Surrogate-model predictions (not first-principles results)

With ML-DFT-r2SCAN, we obtain for Y in dilute solid solution in bcc Ta a solution energy referenced to the solute's elemental chemical potential of 2.1 eV.